Estimated by a model fitted to DFT

{"compound": "P-6m2 WC(10-10) on P63/mmc Ru(10-11)", "method": "ML-predicted r2SCAN+rVV10", "work of separation [J/m²]": 5.44}
{"compound": "film of LaBi(100) on cubic GaN(100)", "method": "ML-predicted r2SCAN+rVV10", "remark": "this method failed a lab check: work of separation", "work of separation [J/m²]": 2.84}
{"compound": "film of Na(111) on Sr3SnO(110)", "method": "ML-predicted r2SCAN+rVV10", "work of separation [J/m²]": 0.56}
{"compound": "film of Cu3Sn(001) on MgB2(0001)", "method": "ML-predicted r2SCAN+rVV10", "work of separation [J/m²]": 2.54}